Surrogate-model predictions

[ML-predicted r2SCAN+rVV10] Cu3Au(100) (Pm-3m)/Pt5Se4(001) (P21/c) stack: work of separation = 2.05 J/m²
[ML-predicted r2SCAN+rVV10] MgSe(100) (Fm-3m)/Cu3TaSe4(100) (P-43m) stack: work of separation = 0.84 J/m²
[ML-predicted r2SCAN+rVV10] PrCd(100) (Pm-3m)/Sr3Sn2O7(100) (Cmcm) stack (remark: this method failed a lab check: work of separation): work of separation = 1.3 J/m²
[ML-predicted r2SCAN+rVV10] P4/mmm FePt(100) on Cmc21 BaZnF4(010) (remark: this method failed a lab check: work of separation): work of separation = 0.58 J/m²
[ML-predicted r2SCAN+rVV10] YVO4(110)–Rh(001) interface (remark: this method failed a lab check: a work of adhesion's change between two substrates): work of separation = 1.32 J/m²
[ML-predicted r2SCAN+rVV10] Fm-3m Pd(110) on Pa-3 PdSb2(110): work of separation = 3.42 J/m²
[ML-predicted r2SCAN+rVV10] CuAl(001) (C2/m)/NiSb(10-11) (P63/mmc) stack: work of separation = 3.26 J/m²
[ML-predicted r2SCAN+rVV10] V3S(101) (I-42m)/ZrNi3(10-11) (P63/mmc) stack: work of separation = 4.18 J/m²